BaZnPb in P6_3/mmc, No. 194, (10-13) slab; ML-RPBE; RPBE ΔE_ads(*H) -0.26 eV
ordered Rb0.5Li0.5LaS2 in Cmcm, No. 63; ML-r²SCAN and r²SCAN+rVV10; electronic contribution to the dielectric constant 4.69
C4H12F2O6V2 in P2_1/c, No. 14; ML-r²SCAN+U+rVV10; predicted energy gap 2.89 eV
Pd, dilute Ni impurity; ML-r²SCAN; solution enthalpy referenced to the pure solute element 0.03 eV